Estimated by a model fitted to DFT

Task: estimate the surrogate r2SCAN+rVV10 result for V2C(110) [Pbcn]/TaNi3(010) [Pmmn].
Answer: W_sep 5.5 J m-2

Q: What does surrogate r2SCAN+rVV10 give for I4/mmm Pr2O2Te(101) on R-3m RbYS2(11-20)?
A: The W_sep is 0.8 J m-2.

Q: What does surrogate r2SCAN+rVV10 give for NbTe4(111) [P4/mcc]/Pt(110) [Fm-3m]?
A: The W_sep is 2.7 J m-2.

Q: What does surrogate r2SCAN+rVV10 give for V2AlC(0001) [P63/mmc]/CdSe(11-20) [P63mc] (remark: this method failed a lab check: work of separation)?
A: The W_sep is 2.4 J m-2.